Estimates from a network trained on simulations for materials that may not exist (not calculations).

In$_x$Al$_{1-x}$As (x = 0.9375)/Al$_x$Ga$_{1-x}$Sb (x = 0.6875) heterojunction, strained to InAs$_{0.8125}$P$_{0.1875}$ (001) | ML-HSE06 + spin-orbit coupling (remark: this method failed a lab check) | conduction band offset (Al$_{0.6875}$Ga$_{0.3125}$Sb relative to In$_{0.9375}$Al$_{0.0625}$As): 1.24 eV